Output of a DFT surrogate for real and hypothetical materials (not simulated directly):

Calculations on Sc3Ga6Co2Rh10 (P3m1) with ML-r²SCAN yield a reflectivity (633 nm) of 54.0 %. Calculations on Sr2Ni3ZnAs4 (C2/m) with ML-r²SCAN yield an imaginary part of the dielectric constant due to interband transitions at 0.75 eV of 36.4. Calculations on Pb6In3F (Cmc21) with ML-r²SCAN+rVV10 yield a net magnetic moment μ of 0.000 μB/atom. Calculations on RbLi6(BO3)2F (Pnma) with ML-r²SCAN yield an estimated direct band gap deformation potential ∂E_g,dir/∂ln V of -5.92 eV. Calculations on Ca4RhF (C2/c) with ML-r²SCAN yield a reflectivity (450 nm) of 40.1 %. Calculations on ZrGaS (Imma) with ML-r²SCAN yield an imaginary part of the dielectric constant at a wavelength of 633 nm of 15.9. Calculations on neodymium tantalate (NdTaO4) (C2/c) (T = 300 K) with ML-r²SCAN yield a heat-capacity-weighted anharmonic phonon linewidth as a percentage of frequency of 2.49. Calculations on La4Ni3Ge (Pmm2) with ML-r²SCAN yield a lowest principal unscreened plasma frequency of 1.80 eV. Calculations on Mg2NbO3(PO4) (Cm) (T = 300 K) with ML-r²SCAN+U yield a phonon thermal diffusivity of 1.30 mm²/s. Calculations on MnRu3 (Cmcm) with ML-r²SCAN yield a reflectivity (550 nm) of 67.7 %. Calculations on ZnInGaSe3S (P1) with ML-r²SCAN+rVV10 and r²SCAN yield an electron polaron effective mass of 0.190 m0. With ML-r²SCAN+rVV10, we obtain for PtSn2S4 (P-1) a density of 6.00 g cm⁻³.